Calculated results with some random noise added

α-quartz SiO2 (space group P3221), Mg on Si's site next to interstitial Na by approximate HSE (remark: the host may rearrange around Mg_Si–Na_i(+2); the host may rearrange around Mg_Si–Na_i(+1)) => transition level above valence band (+2/+1) 0.45 eV
4H-SiC (space group P63mc), Be on Si's site next to S on C's site by approximate HSE => binding energy (positive if they attract) (Be_Si(-1) + S_C(+2) → Be_Si–S_C(+1)) 1.47 eV
sinoite (Si2N2O), substitutional C impurity at the N site adjacent to a N monovacancy by approximate HSE (remark: C_N–v_N(+1) can rearrange into a lower defect; C_N–v_N(0) can rearrange into a lower defect; C_N–v_N can rearrange into a lower defect) => transition level above valence band (+1/0) 1.11 eV
zircon-type HfSiO4, substitutional P impurity at the Si site adjacent to antisite Si on the Hf sublattice by approximate HSE => binding energy (positive if they attract) (P_Si(+1) + Si_Hf(0) → P_Si–Si_Hf(+1)) 0.7 eV
ZnO, substitutional Mg impurity at the Zn site adjacent to an interstitial H atom by approximate HSE => binding energy (positive if they attract) (Mg_Zn(0) + H_i(+1) → Mg_Zn–H_i(+1)) 0.11 eV
MoS2 (space group P63/mmc), Zn migration by the interstitial mechanism, bulk 2H, charge +2 by approximate r²SCAN => migration barrier (within the (0 0 1) plane) 0.76 eV
ordered zincblende In0.5Ga0.5As, Ge hopping between interstitial positions, 2+ charge state by approximate r²SCAN => migration barrier (within the (0 0 1) plane) 1.1 eV
AlN, substitutional Li impurity at the Al site adjacent to a substitutional Li impurity at the Al site by approximate HSE (remark: Li_Al–Li_Al can rearrange into a lower defect) => binding energy (positive if they attract) (Li_Al(-2) + Li_Al(-1) → Li_Al–Li_Al(-3)) -0.87 eV